Estimates, from a fitted model

# ML-estimated band gap [electronvolts]; ML-estimated melting temperature [K]
Br0.15C0.85 is 2.07, 1200
Ca0.98Mg0.1Mn0.87Zn0.0475Cu0.0025SiO4 is 4.75, 1700
Ca3Si0.1Ge0.9O is 0.81, 1800
K0.04Cs0.96HoZnSe3 is 2.51, 1500
hafnium titanium selenide (Hf0.58Ti0.42Se2) is 0.38, 1500
Cs4HgV0.2Se3.8HO0.5 is 1.74, 780
Cs1.98K0.02AgBiBr6 is 2.14, 820
lead tin sulfide (Pb0.12Sn0.88S0.92) is 1.04, 980